Estimated by a model fitted to DFT

Crystal	Theory	Remark	Work of separation [J/m²]
film of Al (110) on Li2S (110)	ML-estimated r2SCAN+rVV10	this method failed a lab check: work of separation	0.9
film of Pd2Si (0001) on TiTe2 (0001)	ML-estimated r2SCAN+rVV10	-	1.3
Rh (111) on B-terminated HfB2 (0001) (aluminium diboride type)	ML-estimated r2SCAN+rVV10	this method has passed no lab check, and failed one on pairs that react	5.4
film of Cr3C2 (001) on CaZrO3 (100)	ML-estimated r2SCAN+rVV10	this method failed a lab check: work of separation	2.3
film of Ni3Si (110) on TaRuSb (110)	ML-estimated r2SCAN+rVV10	this method failed a lab check: work of separation	4.2
Zr (0001) on MgO (001) (rock salt type)	ML-estimated r2SCAN+rVV10	this method failed a lab check: a work of adhesion's change between two substrates	1.3
P63/mmc Ti(0001) on Cmcm ZrGe2(001)	ML-estimated r2SCAN+rVV10	-	3.7
film of HoTe (100) on NbAu2 (11-20)	ML-estimated r2SCAN+rVV10	-	2.1
film of hexagonal Co (10-10) on Pd20Te7 (01-12)	ML-estimated r2SCAN+rVV10	-	2.7
film of YPt3 (111) on Bi4Se3 (0001)	ML-estimated r2SCAN+rVV10	-	1.7
film of HfRu (100) on PbI2 (0001) [4H polytype]	ML-estimated r2SCAN+rVV10	this method failed a lab check: work of separation	1.2
film of TbMg (100) on CaHCl (001)	ML-estimated r2SCAN+rVV10	this method failed a lab check: work of separation	0.7